Values estimated by a neural network for materials that may not exist (not first-principles results)

## Zn3P2O8 [Cmce, no. 64], Zn interstitial (Zn_{i})
ML-r2SCAN with HSE06 band edges results
remark: further charges may be stable
ε(+1/0) − E_v: 4.32 eV